Estimated by a model fitted to DFT

[ML-estimated r2SCAN+rVV10] hexagonal Sm(0001) grown on C40 TaGe2(0001): work of separation = 3 J/m²
[ML-estimated r2SCAN+rVV10] Pm-3m YMg(111) on P-3m1 SrMg2Sb2(10-11) (remark: this method failed a lab check: work of separation): work of separation = 1.2 J/m²